# ML estimates for possibly hypothetical materials

Calculations on NaSrLiI2Br2 [C2/m] with ML-r2SCAN+rVV10 and r2SCAN yield a binding energy of the electron polaron of 62 meV.
With ML-r2SCAN meta-GGA, we obtain for TaGa3Ba3Si2O14 [P-1] a binding energy of the electron polaron of 160 meV.
Calculations on Lu2TiO5 [Pnma] with ML-r2SCAN meta-GGA yield a binding energy of the electron polaron of 339 meV.
Calculations on ZnSr2SbN [P21/m] with ML-r2SCAN+rVV10 and r2SCAN yield a binding energy of the electron polaron of 39 meV.
Calculations on Zn2As2Se7 [C2] with ML-r2SCAN meta-GGA yield a binding energy of the electron polaron of 15 meV.
Calculations on Zn3V9O16 [C2] with ML-r2SCAN meta-GGA yield a binding energy of the electron polaron of 136 meV.
With ML-r2SCAN+rVV10 and r2SCAN, we obtain for BiGaSe3 [Cmc21] a binding energy of the electron polaron of 15 meV.
Calculations on Tl2SrSiTeS3 [P1] with ML-r2SCAN meta-GGA yield a binding energy of the electron polaron of 38 meV.
With ML-r2SCAN meta-GGA, we obtain for SrZn2O3 [Immm] a binding energy of the electron polaron of 95 meV.
With ML-r2SCAN meta-GGA, we obtain for K3RbAg4C4O12 [P21/m] a binding energy of the electron polaron of 136 meV.
With ML-r2SCAN meta-GGA, we obtain for beryllium nitride (Be3N2) [Ia-3] a binding energy of the electron polaron of 108 meV.
With ML-r2SCAN meta-GGA, we obtain for calcium vanadium silver oxide (CaVAg4O8) [P21] a binding energy of the electron polaron of 64 meV.
Calculations on AlZnON [Pmc21] with ML-r2SCAN meta-GGA yield a binding energy of the electron polaron of 74 meV.
Calculations on Tl2AlH5F5 [P-1] with ML-r2SCAN meta-GGA yield a binding energy of the electron polaron of 194 meV.
Calculations on KRb3Bi4S6O2 [Cc] with ML-r2SCAN meta-GGA yield a binding energy of the electron polaron of 61 meV.
Calculations on Sr2GeSiP4 [I-4] with ML-r2SCAN meta-GGA yield a binding energy of the electron polaron of 25 meV.
Calculations on Ga2MgTe3S [P1] with ML-r2SCAN+rVV10 and r2SCAN yield a binding energy of the electron polaron of 17 meV.
With ML-r2SCAN+rVV10 and r2SCAN, we obtain for RbLi2O3H3 [P-1] a binding energy of the electron polaron of 182 meV.
With ML-r2SCAN+rVV10 and r2SCAN, we obtain for YAgTeO [R-3m] a binding energy of the electron polaron of 42 meV.
With ML-r2SCAN+rVV10 and r2SCAN, we obtain for AlCdSbS [R3m] a binding energy of the electron polaron of 11 meV.
Calculations on barium zinc oxide (BaZn2O3) [Immm] with ML-r2SCAN meta-GGA yield a binding energy of the electron polaron of 91 meV.
With ML-r2SCAN+rVV10 and r2SCAN, we obtain for BrO2F [P21/c] a binding energy of the electron polaron of 195 meV.
Calculations on YBTeO6 [P-31c] with ML-r2SCAN meta-GGA yield a binding energy of the electron polaron of 190 meV.
Calculations on zinc gallium tantalum nitride (Zn2GaTaN4) [Pmn21] with ML-r2SCAN meta-GGA yield a binding energy of the electron polaron of 62 meV.